Rough figures, taken from calculations and perturbed at random.

The approximate r2SCAN prediction for the dopant energy at the interface relative to that in bulk Si0.75Ge0.25 of N in place of Ge or Si at the interface of Si on Si0.75Ge0.25(001) (1.66×10¹⁴ per cm²) (remark: another sort of site lies lower; the alloy is an ordered stand-in; a nearly equal site gives another shift) is 0.0 eV.
For the change in the band offsets of In0.25Ga0.75N relative to GaN of substitutional Cd on the Ga or In site at the In0.25Ga0.75N/GaN(0001) heterointerface (2D concentration of 2.85×10¹⁴ atoms per cm²) (remark: a nearly equal site gives another shift), approximate HSE06 yields 0.30 eV.
The short answer is that the approximate r2SCAN+rVV10 with HSE06 band edges VBO (WTe2 relative to PtSeS) for PtSeS on WTe2 (remark: unreliable, as it has next to no gap; this method failed a lab check: barrier for holes) is about 1.77 eV.
Estimated association energy for neutral defects (energy cost of separating the pair) for O(N)-C(B) in zinc-blende BN (approximate HSE06): 3.45 eV.
Estimated n-type barrier height for the TaAl3–diamond(001) interface (remark: this method failed its lab check) (approximate r2SCAN with HSE06 band edges): about 3.88 eV.
In the approximate r2SCAN (VASP, relaxed) description of Si-site P at the junction of amorphous Ti0.50(Si,Ge)0.50 with Si0.5Ge0.5 (sample no. 14, layer 2, site no. 1, local environment: 2 Ge, 2 Si), the electron SBH shift is -0.08 eV.
At the approximate HSE06 level, the metastable E_CBM - E(2+/+) for v(O)-Ge(Si) in low quartz (SiO2) (remark: Ge_Si–v_O(+2) may not be converged) is 5.28 eV.
[approximate HSE06] The dopant energy at the interface relative to that in bulk InP for substitutional Mg on the Al or In site at the In0.5Al0.5As/InP(001) heterointerface (2D concentration of 1.43×10¹⁴ atoms per cm²) is about -0.10 eV.
Based on approximate r2SCAN with HSE06 band edges, the n-type barrier height for the YGa2–Ge(111) interface (remark: this method failed its lab check) is estimated at about 0.6 eV.
